Estimates, from a fitted model

Table. ML-estimated bandgap [eV].
ZrSSe0.75Te0.25 = 0.85
Hg2K4S10Sn3 = 2.62
Nd0.46Lu0.54VO4 = 3.57
Cs2PtI5.82Cl0.18 = 1.28
InSe2 (Pa-3) = 1.26
Ag2CdSe4Si = 2.01
ErFTe = 1.63
Se3ZnZr = 1.27
CaSe4Tb2 = 2.15
Tb1.6Er0.4SnS5 = 1.54
Na2Sn0.95Ru0.05O6H6 = 3.55
CuNb2PS10 = 1.49
Sb2Te1.94S1.06 = 0.42
ordered AlP0.5As0.5 (I-42d) = 2.21
Cd0.1503Sb0.028Zn0.8517S0.97 (F-43m) = 3.10
InCl3 (indium(III) chloride) = 5.10